Machine-learning estimates for known or invented materials (not simulated directly):

| Crystal | Functional | Remark | Static relative permittivity |
|---|---|---|---|
| amorphous B64Si18Mg18 oxide | ML-r2SCAN | a learned potential made the glass | 4.6 |
| amorphous hafnium boron scandium oxynitride (B/(Hf+B+Sc) = 0.27, Sc/(Hf+B+Sc) = 0.06, N/(N+O) = 0.5) | ML-r2SCAN | a learned potential made the glass | 20 |